Approximate values from a learned model (not calculations).

We ran ML-r2SCAN+rVV10 on a-In-Sn-Al-O (cation ratio In:Sn:Al = 67:19:14) (remark: a learned potential made the glass) and found that its formation energy per atom (E_form) is -1.96 eV atom⁻¹. We ran ML-r2SCAN+rVV10 on a-Hf25Zr11.8O42.3N20.9 (remark: a learned potential made the glass) and found that its formation energy per atom (E_form) is -3.01 eV atom⁻¹. When amorphous bismuth-silicon-selenium (16 at.% Bi, 25 at.% Si and 59 at.% Se) is calculated with ML-r2SCAN+rVV10 (remark: a learned potential made the glass), the formation energy per atom (E_form) is -0.35 eV atom⁻¹. When amorphous tantalum-boron-nitrogen-hydrogen (36 at.% Ta, 15 at.% B, 35 at.% N and 14 at.% H, 3.127 g/cm3) is calculated with ML-r2SCAN+rVV10 (remark: a learned potential made the glass), the formation energy per atom (E_form) is -0.42 eV atom⁻¹. When amorphous Fe87B7W6 is calculated with ML-r²SCAN (remark: a learned potential made the glass), the formation energy per atom (E_form) is 0.16 eV atom⁻¹. When calcium-barium-boron metallic glass (68 at.% Ca, 17 at.% Ba and 15 at.% B) is calculated with ML-r²SCAN (remark: a learned potential made the glass), the formation energy per atom (E_form) is 0.01 eV atom⁻¹. When amorphous Ge5Si2Se93 is calculated with ML-r2SCAN+rVV10 (remark: a learned potential made the glass), the formation energy per atom (E_form) is 0.02 eV atom⁻¹. We ran ML-r²SCAN on amorphous Co76Ta24 (remark: a learned potential made the glass) and found that its formation energy per atom (E_form) is 0.05 eV atom⁻¹. When amorphous germanium-antimony-tellurium-selenium (13 at.% Ge, 26 at.% Sb, 6 at.% Te and 55 at.% Se) is calculated with ML-r2SCAN+rVV10 (remark: a learned potential made the glass), the formation energy per atom (E_form) is -0.17 eV atom⁻¹. We ran ML-r2SCAN+rVV10 on amorphous Al46Zr34La20 oxynitride with 50% N (remark: a learned potential made the glass) and found that its formation energy per atom (E_form) is -2.45 eV atom⁻¹. We ran ML-r2SCAN+rVV10 on amorphous In71Zn18Sn11 oxide (remark: a learned potential made the glass) and found that its formation energy per atom (E_form) is -1.74 eV atom⁻¹. We ran ML-r2SCAN+rVV10 on a-Mg30.1In18.4O39.2N12.4 (remark: a learned potential made the glass) and found that its formation energy per atom (E_form) is -1.89 eV atom⁻¹. When a-In-Ga-Li-O (cation ratio In:Ga:Li = 60:34:6) is calculated with ML-r2SCAN+rVV10 (remark: a learned potential made the glass), the formation energy per atom (E_form) is -1.87 eV atom⁻¹. We ran ML-r2SCAN+rVV10 on amorphous niobium-silicon-selenium (32 at.% Nb, 12 at.% Si and 56 at.% Se) (remark: a learned potential made the glass) and found that its formation energy per atom (E_form) is -0.64 eV atom⁻¹. We ran ML-r2SCAN+rVV10 on a-In-Sn-Ga-Al-O (cation ratio In:Sn:Ga:Al = 49:22:20:9) (remark: a learned potential made the glass) and found that its formation energy per atom (E_form) is -1.94 eV atom⁻¹. When a-Si-Al-Zr-O (cation ratio Si:Al:Zr = 57:32:11) is calculated with ML-r2SCAN+rVV10 (remark: a learned potential made the glass), the formation energy per atom (E_form) is -3.08 eV atom⁻¹.